Estimates, from a fitted model

# ML-estimated band gap [electron-volts]; ML-estimated Debye temperature [K]
InCoO$_3$ = 1.5, 467
Sb$_2$Te$_2$S$_{0.01}$Se$_{0.99}$ = 0.32, 179
In$_2$SiTe$_3$ = 0.71, 145
NiO$_{0.94}$Cl$_{0.06}$ = 3.7, 562
CrGaO$_2$ = 1.7, 449
Cs$_3$Cu$_{20}$Te$_{12.35}$S$_{0.65}$ = 0.73, 177
H6FeP2O7 [P-1] = 3.7, 415
La0.8Ho0.2SbN2O = 2.3, 341
BiO$_9$SmTe$_2$ = 3.1, 353
CaMg$_2$Sb$_{0.4}$As$_{1.6}$ = 1.4, 346
Cs$_2$SnI$_{5.7}$Cl$_{0.3}$ = 1.3, 99.4
Cd0.5Mg0.5In8Te13 = 1.1, 161
AgAl$_{0.4}$In$_{0.6}$Te$_2$ = 1.4, 168
GaAs$_{0.86}$P$_{0.14}$ = 1.6, 352
Ge2H6O7 = 5.9, 398
K$_2$Sc$_{0.64}$V$_{0.36}$CuSe$_4$ = 1.1, 189
NaLu(IO$_3$)$_4$ = 4.4, 234
KSr$_3$YbSi$_4$O$_{13}$ = 4.0, 452
RbLuHgS3 = 3.1, 181
CeIn$_2$P$_2$S$_7$ = 2.2, 236
SrSb$_2$O$_{3.4}$S$_{0.6}$ [C2/m, monoclinic] = 2.8, 239
CsCl$_{0.4}$I$_{0.6}$O$_3$ [R3m, rhombohedral] = 4.8, 179
Nd$_{1.8}$Sc$_{0.2}$GeB$_2$O$_8$ = 5.5, 526
KZn2CoO4 = 2.1, 359